{"compound": "Al2SbAs", "space_group": "I-42d", "system": "Fe on Al's site, in the growth that favours it most", "method": "ML-r²SCAN+rVV10 with HSE06 band edges", "remark": "further charges may be stable", "formation energy with Fermi level at valence band top (charge +2) [eV]": 2.49}
{"compound": "Mn3VFeO8", "space_group": "P-3", "method": "ML-r²SCAN+U", "net magnetic moment [μB/atom]": 0.528}
{"compound": "I41/amd MoB(001) on I41/a CaWO4(112), fit 3", "method": "ML-r²SCAN+rVV10 with HSE06 band edges", "remark": "this method failed a lab check", "hole barrier [eV]": 4.22}
{"compound": "VRuO5", "space_group": "C2/c, #15", "method": "ML-r²SCAN", "elastic constant (C11) [GPa]": 183}
{"compound": "V3CP", "space_group": "Cmcm", "method": "ML-r²SCAN+rVV10", "net magnetic moment [μB/atom]": 0.000}
{"compound": "Ga3ZnY2", "space_group": "P63/mmc, #194", "method": "ML-r²SCAN", "universal anisotropy index": 0.106}
{"compound": "Y2Sr2O2S3", "space_group": "P21, #4", "system": "at 300 K", "method": "ML-r²SCAN", "lattice thermal conductivity [W/(m K)]": 2.46}
{"compound": "HgMg2Se2S", "space_group": "Cmc21", "method": "ML-r²SCAN+rVV10", "hole density of states mass [m_e]": 2.46}
{"compound": "SrGa2FeBi4O12", "space_group": "P4", "method": "ML-r²SCAN+U", "electron density of states mass [m_e]": 6.6}
{"compound": "NaCuCdSiS4", "space_group": "I-4", "method": "ML-r²SCAN", "vibrational free energy (1000 K) [meV/atom]": -360}
{"compound": "Y4P4SBr3", "space_group": "P-1", "method": "ML-r²SCAN", "states at Fermi level [per eV per atom]": 0.113}
{"compound": "PaCoCaF6", "space_group": "P312, #149", "method": "ML-r²SCAN+U", "longitudinal sound speed [km/s]": 4.46}